Machine-learned estimates follow: all values approximate what the named method would give, and none is a calculation or measurement. Some random noise has been added.

Here the work of separation for Pt3Sn (111) in contact with fluorite-type CaF2 (111) across an interface containing 6.7 atoms of fluorine per square nanometre (remark: this method failed a lab check: a work of adhesion's change between two substrates) is given by ML-predicted r²SCAN+rVV10 as 0.5 J m-2.
The segregation energy per dopant atom obtained with ML-predicted r2SCAN for a single indium atom replacing Si at the interface of Si (110) with an overlayer of BaGe6 (remark: an idealized interface) is -1.7 eV.
For a single molybdenum interstitial sitting between the HfN film and the Si (111) surface (remark: an idealized interface), the interfacial segregation energy (energy at the preferred interface site, taking the semiconductor interior as zero) at the ML-predicted r2SCAN level of theory is about -1.28 eV.
With the ML-predicted r²SCAN+rVV10 functional, the relaxed separation energy per unit area for a layer of Cr (110) on a substrate of TiSi-terminated Mn5Si3-type Ti5Si3 (10-11) with hydrogen at a coverage of 0.55 ML sandwiched between them (remark: this method has passed no lab check, and failed one on pairs that react) works out to about 2.70 J m-2.
The ML-predicted r²SCAN+rVV10 value of the relaxed work of separation (impurity left on the energetically preferred surface) for an interface holding oxygen at a dose of 3.3e14 cm^-2 between W (110) and orthorhombic perovskite-type CaZrO3 (001) (remark: this method failed a lab check: a work of adhesion's change between two substrates) is about 2.1 J m-2.
[ML-predicted HSE06] The binding energy E<sub>b</sub> (neutral pair from neutral constituents, isolated defects minus complex) for a La–Ni defect pair (La<sub>Si</sub>–Ni<sub>i</sub>) in silicon-I is 2.08 eV.
Density functional theory with ML-predicted r²SCAN+rVV10 puts the relaxed work of separation (cost per unit area of detaching the film, with the impurity on the more favourable face) for Au (111) on B-terminated CuAl2-type W2B (001) with 9.7 atoms of sulfur per square nanometre trapped beneath the film (remark: this method has passed no lab check, and failed one on pairs that react) at about 0.4 J m-2.
Next is Cu (111) in contact with Ga2O3 (010) (β-gallia type) across an interface containing carbon at a dose of 1.1e15 cm^-2 (remark: not checked against measurements), where ML-predicted r2SCAN puts the interfacial work of separation (both surfaces relaxed, impurity retained by the one that binds it more strongly) at 0.6 J m-2.
We report the ML-predicted HSE06 binding energy (drop in energy from two distant neutral defects to one neutral pair) for nickel occupying one W site immediately neighbouring a vacancy left by a missing S atom in WS2 monolayer as 1.34 eV.
For the Ir (111)/B-terminated aluminium diboride-type VB2 (0001) boundary decorated with 1.3e15 carbon atoms per square centimetre (remark: not checked against measurements), the relaxed work of separation (impurity left on the energetically preferred surface) expected from ML-predicted r2SCAN is about 2.66 J m-2.
Result for the LaPb3/Ge (001) heterointerface hosting substitutional aluminum (remark: an idealized interface), ML-predicted r2SCAN level, segregation energy (dopant energy at the best interface site minus that inside the semiconductor): -0.80 eV.
For interstitial zirconium placed at the Zr6FeAl2-on-Si (001) interface (remark: an idealized interface), we find the ML-predicted r2SCAN segregation energy (best interface site versus semiconductor bulk, negative values favour pile-up) to be about -3.0 eV.
